Properties predicted by machine learning for real and hypothetical materials (not first-principles results).

Task: estimate the ML-r2SCAN+rVV10 result for Ba0.37Ge0.33Se0.18S0.12 glass (remark: a learned potential made the glass).
Answer: mean bond length 2.887 Å

Q: What does ML-r2SCAN+rVV10 give for Si0.39S0.61 glass (remark: a learned potential made the glass)?
A: The mean bond length is 2.166 Å.

Task: estimate the ML-r2SCAN+rVV10 result for Zr0.63Mg0.3Hf0.07O1.7 glass (remark: a learned potential made the glass).
Answer: mean bond length 2.103 Å

Q: What does ML-r2SCAN+rVV10 give for magnesium titanium boron oxynitride glass (Ti/(Mg+Ti+B) = 0.41, B/(Mg+Ti+B) = 0.09, N/(N+O) = 0.31) (remark: a learned potential made the glass)?
A: The mean bond length is 1.988 Å.

Task: estimate the ML-r2SCAN+rVV10 result for As0.48C0.22O0.06H0.24 glass (density 2.116 g/cm³) (remark: a learned potential made the glass).
Answer: mean bond length 2.119 Å

Q: What does ML-r2SCAN+rVV10 give for Mg0.57Hf0.43O1.43 glass (remark: a learned potential made the glass)?
A: The mean bond length is 2.064 Å.

Q: What does ML-r2SCAN+rVV10 give for Si0.79Ga0.21O1.9 glass (remark: a learned potential made the glass)?
A: The mean bond length is 1.661 Å.

Task: estimate the ML-r2SCAN+rVV10 result for Nb0.64Al0.36O2.14 glass (remark: a learned potential made the glass).
Answer: mean bond length 1.907 Å

Q: What does ML-r2SCAN+rVV10 give for Ge0.26As0.12Te0.36Se0.26 glass (remark: a learned potential made the glass)?
A: The mean bond length is 2.539 Å.

Task: estimate the ML-r2SCAN+rVV10 result for amorphous Si81Co19 oxynitride with 30% N (remark: a learned potential made the glass).
Answer: mean bond length 1.735 Å

Task: estimate the ML-r2SCAN+rVV10 result for amorphous Co63Sr20Mg17 oxide (remark: a learned potential made the glass).
Answer: mean bond length 2.189 Å

Q: What does ML-r2SCAN give for glassy Ca0.62Ti0.29C0.09 (remark: a learned potential made the glass)?
A: The mean bond length is 3.472 Å.